Surrogate-model predictions

Q: What does ML-predicted r2SCAN+rVV10 give for orthorhombic Pd2B(010) deposited on rhombohedral calcium hexafluoroplatinate (01-12) (remark: this method failed a lab check: work of separation)?
A: The W_sep is 0.84 J m-2.

Task: estimate the ML-predicted r2SCAN+rVV10 result for hexagonal Ta2GaC(0001) deposited on cubic LaRu2(100).
Answer: W_sep 4.34 J m-2

Task: estimate the ML-predicted r2SCAN+rVV10 result for Fm-3m YH2(111) on Pm-3m TiIr3(111).
Answer: W_sep 2.9 J m-2

Task: estimate the ML-predicted r2SCAN+rVV10 result for ferroelectric orthorhombic hafnium oxide (210) deposited on α-B6O(01-12).
Answer: W_sep 2.88 J m-2

Q: What does ML-predicted r2SCAN+rVV10 give for cubic scandium trialuminide (100) deposited on tetragonal ditungsten boride (211)?
A: The W_sep is 4.08 J m-2.

Task: estimate the ML-predicted r2SCAN+rVV10 result for tetragonal tin(110) deposited on 3C-Ag(100).
Answer: W_sep 1.65 J m-2

Task: estimate the ML-predicted r2SCAN+rVV10 result for rutile-type iridium oxide (110) deposited on tetragonal zirconium monosulfide (001).
Answer: W_sep 2.82 J m-2

Task: estimate the ML-predicted r2SCAN+rVV10 result for cubic Co2MnGa(110) deposited on orthorhombic Zr3AlN(001).
Answer: W_sep 3.58 J m-2

Q: What does ML-predicted r2SCAN+rVV10 give for B1 erbium arsenide (100) deposited on orthorhombic Sr3P4(110) (remark: this method failed a lab check: work of separation)?
A: The W_sep is 0.86 J m-2.

Q: What does ML-predicted r2SCAN+rVV10 give for rosiaite-type lead metaantimonate (11-20) deposited on orthorhombic distrontium silicide (100)?
A: The W_sep is 2.2 J m-2.

Q: What does ML-predicted r2SCAN+rVV10 give for hafnium(0001) bonded to Ga-ended Ti2GaC(0001) (remark: this method has passed no lab check, and failed one on pairs that react)?
A: The W_sep is 3.85 J m-2.

Task: estimate the ML-predicted r2SCAN+rVV10 result for body-centered cubic sodium(100) deposited on cubic HfW2(100).
Answer: W_sep 1.62 J m-2

Q: What does ML-predicted r2SCAN+rVV10 give for sodalite-type tetracalcium trialuminate (100) deposited on cubic Mg3NF3(100)?
A: The W_sep is 1.38 J m-2.

Q: What does ML-predicted r2SCAN+rVV10 give for strontium(001) bonded to zinc blende-type boron nitride (110) (remark: this method failed its lab check)?
A: The W_sep is 1.23 J m-2.

Q: What does ML-predicted r2SCAN+rVV10 give for cubic copper(I) bromide (100) deposited on cubic copper tantalum selenide (100)?
A: The W_sep is 0.74 J m-2.

Task: estimate the ML-predicted r2SCAN+rVV10 result for full-Heusler Co2MnAl(111) deposited on B2 YbIn(111).
Answer: W_sep 3.05 J m-2